According to ML-r²SCAN+rVV10, glassy Nb₀.₄Zr₀.₂₈Hf₀.₂₁Sc₀.₁₁O₂.₁₄₅ (remark: a learned potential made the glass) has a formation energy of -3.34 eV/atom. At the ML-r²SCAN+rVV10 level, orthorhombic LaO₃S₃Sb₂Sc [#53] (remark: without LO-TO splitting) shows a highest zone-center phonon frequency of 640 cm-1. According to ML-r2SCAN, BNb3(PO4)6 [R3] (remark: without LO-TO splitting) has a highest zone-center phonon frequency of 1337 cm-1. According to ML-r2SCAN, tetragonal IrSb₂Ta₄ [#140] has a formation energy of -0.26 eV/atom. At the ML-r2SCAN level, PtSi on top of 4H-SiC (0001̄) shows an interface energy of 1.34 J/m². At the ML-r2SCAN level, cubic La₅Os₉Ru₄Si₂Ti₁₂ [#200] shows a phonon-limited resistivity at 300 K of 96 μΩ cm. At the ML-r²SCAN and r²SCAN+rVV10 level, tetragonal S₂Se₂Y₂Zn [#100] shows a static dielectric constant of 15.5. At the ML-HSE06 level, Pb on Bi's site in Bi4Ge3O12 [I-43d] (remark: further charges may be stable) shows a transition level above valence band (0/-1) of 1.14 eV. According to ML-HSEsol, TlCaBrF4 [Pnma] has a predicted band gap of 2.65 eV. At the ML-r²SCAN+D3 level, glassy Sb₀.₃₂Se₀.₁₈S₀.₅ (remark: a learned potential made the glass) shows a predicted gap without tail states of 1.27 eV. According to ML-r²SCAN with hybrid band edges, Sr₀.₉Ga₀.₁O₁.₅ on 4H-SiC (remark: a learned potential made the glass; this method failed a lab check) has an electron barrier of -0.39 eV. At the ML-r²SCAN+rVV10 with HSE06 band edges level, a film of Pd₁₃Te₃ (100) on Cu₂CdGeSe₄ (001) (remark: this method failed a lab check) shows an electron barrier of 0.19 eV. According to ML-r²SCAN+rVV10, glassy silicon aluminum barium oxynitride (Al/(Si+Al+Ba) = 0.1, Ba/(Si+Al+Ba) = 0.07, N/(N+O) = 0.66) (remark: a learned potential made the glass) has a formation energy of -1.70 eV/atom. According to ML-r2SCAN, monoclinic O₇Sc₂W₂ [#15] has a hole mass of 3.01 m_e. According to ML-r²SCAN+rVV10, glassy Si₀.₈₂Nb₀.₁₄Mg₀.₀₄O₂.₀₃ (remark: a learned potential made the glass) has a density of 2.53 g/cm³. At the ML-r²SCAN+rVV10 level, K2GaAlTe4 [I-4] shows a mean electron effective mass of 0.51 m_e. At the ML-r²SCAN+rVV10 level, the InTe homobilayer (remark: this method failed a lab check) shows a work of separation of 0.229 J/m². At the ML-r²SCAN+rVV10 level, rhombohedral AmHf₆Mg₂Te₁₉ [#166] shows a formation energy of -0.86 eV/atom. At the ML-r2SCAN level, a neutral Sc-site vacancy (VSc) in orthorhombic CrScZn₂ [#63] (under scandium-rich conditions) shows a formation energy of 2.63 eV. At the ML-r2SCAN level, monoclinic Hf₂₅S₃₂ [#5] shows a formation energy of -1.72 eV/atom. At the ML-HSE06 level, hexagonal Br₉Mo₂Rb₃ [#194] shows a predicted band gap of 3.17 eV. At the ML-r2SCAN level, trigonal ClI₂N₃Zn₆ [#164] shows a hole mass of 0.88 m_e. At the ML-r²SCAN with HSE06 band edges level, interstitial H (Hᵢ) in cubic Si [#227] (remark: further charges may be stable) shows a transition level above valence band (+1/0) of 0.76 eV. According to ML-r2SCAN, crystalline TcW on amorphous HfO2 (remark: a learned potential made the glass) has a unrelaxed work of separation of 2.71 J/m². According to ML-r²SCAN, quasi-harmonic to first order, triclinic MgTiZn₃ [#2] has a mean linear thermal expansion at 300 K by r2SCAN of 16.8 10⁻⁶/K. At the ML-r²SCAN+rVV10 level, monoclinic IrO₄S(010) surface [#9] shows a surface energy of 0.99 J/m2. At the ML-r2SCAN level, a largely disordered Y/ZrO₂ stack, with 2 O/nm² at the interface (remark: a learned potential made the glass) shows a unrelaxed work of separation of 5.21 J/m². At the ML-RPBE level, orthorhombic Hf₂Pt₃Si₅(101) surface [#72] shows an adsorption energy of H by RPBE of -0.23 eV. According to ML-r2SCAN, a neutral C-site vacancy (VC) in orthorhombic AgBa₂C [#62] (under carbon-rich conditions) has a formation energy of 0.98 eV. At the ML-r2SCAN level, a crystalline HfMoC₂/HfO₂ stack, with 7 O/nm² at the interface (remark: a learned potential made the glass) shows a unrelaxed work of separation of 3.08 J/m². At the ML-r²SCAN with HSE06's shift level, amorphous Al54Si46 oxynitride with 43% N (remark: a learned potential made the glass; this method failed a lab check) shows a predicted Tauc gap of 5.05 eV. According to ML-HSE06, Se on Hg's site in HgIn2Se2 [R-3m] (remark: further charges may be stable) has a transition level above valence band (+1/0) of 0.55 eV.